Estimates, from a fitted model

# ML-estimated formation enthalpy [eV per atom]; ML-estimated Debye temperature [K]
GdS₃ -1.55 260
GeLa₆STe₉ -1.66 210
Al2Sn6NiSe3S13 -0.64 250
BiO₆Si₃ -2.63 360
La0.75Gd0.25N0.94 -1.61 370
I₆PbRb₂ -1.00 98
Re₂H₆PbCLi₂O₁₀ -1.41 260
Hf3N2 -1.63 390
Os0.76Pt0.24 0.05 390
cubic O₇Pd₂Sc₂ (Fd3̄m) -2.07 570
Br₇KSb₂ -0.92 120
La₆O₁₃Te₂ -3.07 320
BO₃ -1.33 350
Ag2O0.93S0.07 -0.20 140
N₄Y₅ -1.71 470
IrO₆Ti₂ -2.44 550
HoLi₃Nb₇Ru -0.02 280
Co₂CuGa -0.15 380
HoZn9As7 -0.41 280
C₆Cd₂I₂₂Pd₃ 0.02 120
Te7Al13 -0.30 260
BrOSb -1.13 170
Li₃Ni 0.01 320
F₇HfY -4.21 350
SbZn₂ -0.04 200
C₃Sc₄ -0.73 580
IrNi₂O₄ -1.10 390
Cl₄GaLi -1.65 200
CrI -0.38 150
Cs₂Nb₂O₁₂Ru₃ -1.97 300
FeGaNi₂ -0.26 320
ClMn -1.04 230